Surrogate-model predictions for possibly hypothetical materials (not calculations)

When Ra2BaLaPd4 in I-4c2 is calculated with ML-r2SCAN, the Debye temperature is 144 K.